Formula & Space group & Functional & Result \\
\hline
LaNiMg2Al4 & P4/mmm, tetragonal & ML-r2SCAN & reflectance (dip in reflectance) 53.9 % \\
Au2Mn2HgSe6 & C2/m, monoclinic & ML-r2SCAN & magnetisation 0.325 T \\